# Properties predicted by machine learning for materials that may not exist (not calculations)

Compound & Method & Remark & Adhesion energy W_ad (capped at twice the metal's surface energy) [J/m²] \\
\hline
Rh (001)/CdF2 (110) & ML-r²SCAN+rVV10 & this method failed a lab check & 1.29 \\
Ta(110) on La2SiO5(−101) (X1 oxyorthosilicate structure) & ML-r²SCAN+rVV10 & this method failed a lab check & 1.56 \\
Ir (111)/CoSi2 (111) & ML-r²SCAN+rVV10 & this method failed a lab check & 4.18 \\
Ni (001)/Ta-terminated Ta2B (001) & ML-r²SCAN+rVV10 & this method failed a lab check & 5.6 \\
Ca(001) on BP(110) (zinc blende structure) & ML-r²SCAN+rVV10 & this method failed a lab check & 1.11 \\
K (110)/AlF3 (11−20) & ML-r²SCAN+rVV10 & this method failed a lab check & 0.252 \\
Au (111)/KBr (110) & ML-r²SCAN+rVV10 & this method failed a lab check & 0.441 \\
Ni (001)/Ta-terminated Ta2N (10−11) & ML-r²SCAN+rVV10 & this method failed a lab check & 5.2 \\
Sn (100)/Na2O (110) & ML-r²SCAN+rVV10 & this method failed a lab check & 0.90 \\
Re (0001)/RuO2 (100) & ML-r²SCAN+rVV10 & this method failed a lab check & 3.25 \\
Cu3Au (111)/Al-terminated Ti2AlC (0001) & ML-r²SCAN+rVV10 & this method failed a lab check & 3.04 \\
Zr(0001) on ZrSi2(001) (C49 structure) & ML-r²SCAN+rVV10 & this method failed a lab check & 3.57 \\
Au(001) on Sc2O3(110) (bixbyite structure) & ML-r²SCAN+rVV10 & this method failed a lab check & 0.94 \\
Ir (001)/Si-terminated RuSi (111) & ML-r²SCAN+rVV10 & this method failed a lab check & 4.57 \\
Ti (0001)/MgTiO3 (0001) & ML-r²SCAN+rVV10 & this method failed a lab check & 2.29 \\
Cd(0001) on ZrO2-ended BaZrO3(001) (cubic perovskite structure) & ML-r²SCAN+rVV10 & this method failed a lab check & 0.67 \\